# Predictions of a model fitted to DFT for real and hypothetical materials

When FrCeF<sub>5</sub> (P2<sub>1</sub>/c) is calculated with ML-DFT (r2SCAN), the m<sub>h</sub>* is 11 m₀.
We ran ML-DFT (r2SCAN) on Na<sub>3</sub>IrV<sub>2</sub>Se<sub>6</sub> (P-4) and found that its m<sub>h</sub>* is 3.2 m₀.
When MnBe3Sn8I24 (P-1) is calculated with ML-DFT (r2SCAN), the m<sub>h</sub>* is 2.1 m₀.
When Pa<sub>2</sub>P<sub>3</sub>Cl (C2/m) is calculated with ML-r2SCAN+rVV10, the m<sub>h</sub>* is 2.1 m₀.